Estimates, from a fitted model

Table. ML-estimated volume per atom [Å³].
InFeS: 18.58
Gd2Mo3K2Se2O17: 15.18
K3Ta2BiSe12 (P21/c, #14): 28.7
TlPHO3F: 14.49
Li8RbI3O6: 17.09
RbNb3CaO9: 14.66
Sb0.14Nb0.86CNCl4O: 24.0
Sr3Sc2Zn2S2O5: 15.74
Mo6Pb0.94Sn0.06Cl14: 25.3
La1.98Pr0.02Al3Si2: 21.9
MgBaO2: 16.05
Tb2Pt2Pb: 22.2
Ca3Co3Sb4: 22.4
HoSiPb: 23.1
Te2H4AuNCl4O6: 16.39
Li3NdSb2 (P-3m1, #164): 22.0
Ba4CsP3O12: 16.54
Y2Pb (Pnma, #62): 29.0
Ni0.44Mg0.56O: 9.27
Ag9C4Cl3Li2OZn: 17.38
Na7AlI2C4O12F4: 14.33
Zn3NiSb2O9: 10.88
La3Al7Ag2: 21.4
Tm3MnN: 20.1